Machine-learning estimates for real and hypothetical materials (not simulated directly)

ML-r²SCAN+rVV10 predicts that GdScReTcTe2O16 (P3m1) has an electron band mass of 3.2 mₑ.